Crystal & Space group & Case & Functional & Remark & Result \\
\hline
LaScO3/PbSnO3 on Ba0.5Pb0.5SnO3(001) & - & - & an ML model of a dielectric-dependent hybrid+SOC & this method failed a lab check & conduction band step from the first layer to the second layer -2.54 eV \\
InSiS$_3$ & P$\bar{3}$1m & - & ML-r²SCAN & - & ε$_∞$ (r2SCAN) 6.22 \\
CrCuAu$_6$ & P4/mmm & - & ML-r²SCAN & - & shear modulus μ 25.8 GPa \\
Pt2Sn3 on N-terminated diamond(001) & - & - & ML-r2SCAN with HSE06 band edges & this method failed a lab check & n-SBH 3.31 eV \\
Ce$_2$La$_2$UO$_{10}$ & R$\bar{3}$m & (0001) surface & ML-r²SCAN & - & γ$_{surf}$ 0.77 J m-2 \\
Zr$_4$TaAs$_4$ & I4/m & (001) surface & ML-r2SCAN+rVV10 & - & γ$_{surf}$ 1.28 J m-2 \\
ZrCo2Ni & Cmcm & - & ML-r²SCAN & - & K$_0$ 167 GPa \\
Cu2InAlSe4 & I-42m & Mg on Cu's site & ML-HSE & further charges may be stable & (0/+) level relative to the valence band maximum 1.18 eV \\
LuNb$_2$InO$_8$ & P1 & - & ML-r²SCAN & - & mean linear CTE at 300 K 6.9 10⁻⁶/K \\
Zr$_3$Ge & P4$_2$/n & - & ML-r2SCAN, quasi-harmonic to first order & - & average linear CTE at 300 K (r2SCAN) 8.0 10⁻⁶/K \\
amorphous 40.2ZrO$_2$–37.8HfO$_2$–12.8B$_2$O$_3$–9.1Nb$_2$O$_5$ (mol%) & - & - & ML-r2SCAN with HSE06's shift & a learned potential made the glass; this method failed a lab check & estimated Tauc gap 4.52 eV \\
SiS2 & Ibam & Cr on Si's site, in the growth that favours it most & ML-r2SCAN+rVV10 with HSE06 band edges & further charges may be stable & defect formation energy at mid-gap 1.56 eV \\
SrMgBiF & P4/nmm & Ge on Bi's site & an ML model of the study of a defect (r2SCAN+rVV10, against HSE06's band edges) & further charges may be stable & defect formation energy (DFE) with E$_F$ at the center of the band gap, under defect-favoring growth conditions 0.23 eV \\
Sr$_2$TaP$_3$ & C2/c & - & ML-G0W0 with spin-orbit coupling & - & estimated band gap E$_g$ 1.34 eV \\
Al0.75Ga0.25As/Al0.25Ga0.75As on GaAs(001) & - & - & ML-HSE06+SOC & this method failed a lab check & valence band step from the second layer to the first layer -0.29 eV \\
β-Al$_{1.25}$In$_{0.25}$Ga$_{0.5}$O$_3$/β-(In$_{0.125}$Ga$_{0.875}$)$_2$O$_3$ heterojunction, (010) orientation, at the in-plane lattice constant of β-Al$_{1.25}$In$_{0.5}$Ga$_{0.25}$O$_3$ & - & - & an ML model of a dielectric-dependent hybrid+SOC & this method failed a lab check & conduction band step from the first layer to the second layer -0.95 eV \\